Machine-learning estimates, not calculations

Within ML-estimated r2SCAN+rVV10, TaRu (101) [P4/mmm] on PbTe (100) [Fm-3m] (remark: this method failed a lab check: work of separation) is found to have an ideal work of separation of 1.96 J/m².
Within ML-estimated r2SCAN+rVV10, Ni3Si (111) [Pm-3m] on MoP (10-11) [P-6m2] is found to have an ideal work of separation of 4.04 J/m².
Within ML-estimated r2SCAN+rVV10, Ta (110) [Im-3m] on PtSn2 (110) [Fm-3m] is found to have an ideal work of separation of 3.42 J/m².
Within ML-estimated r2SCAN+rVV10, Rh (001) deposited on Fe2P-structured Pd2Si (0001) (remark: this method has passed no lab check, and failed one on pairs that react) is found to have an ideal work of separation of 3.73 J/m².
Li (100) [Im-3m] on Cr3C2 (001) [Pnma] was studied in ML-estimated r2SCAN+rVV10, where its ideal work of separation equals 1.99 J/m².
Within ML-estimated r2SCAN+rVV10, HoTl (100) [Pm-3m] on Co2FeAl (100) [Fm-3m] is found to have an ideal work of separation of 3.8 J/m².
Within ML-estimated r2SCAN+rVV10, Pm-3m YbHg(110) on Cmcm TaB(010) is found to have an ideal work of separation of 2.86 J/m².
Ti2N (111) [P4_2/mnm] on Ca3WO6 (001) [P2_1/c] was studied in ML-estimated r2SCAN+rVV10 (remark: this method failed a lab check: work of separation), where its ideal work of separation equals 2.04 J/m².
Within ML-estimated r2SCAN+rVV10, Bi2Ru2O7 (100) [Fd-3m] on Ir (100) [Fm-3m] is found to have an ideal work of separation of 2.39 J/m².
CsPbCl3 (110) [Pm-3m] on BaO (100) [Fm-3m] was studied in ML-estimated r2SCAN+rVV10, where its ideal work of separation equals 0.35 J/m².
Within ML-estimated r2SCAN+rVV10, Bi (0001) [R-3m] on Ni2Ge (101) [Pnma] is found to have an ideal work of separation of 1.14 J/m².
Within ML-estimated r2SCAN+rVV10, Ta2C (01-11) [P-3m1] on Fe3Al2Si4 (001) [Cmcm] is found to have an ideal work of separation of 4.06 J/m².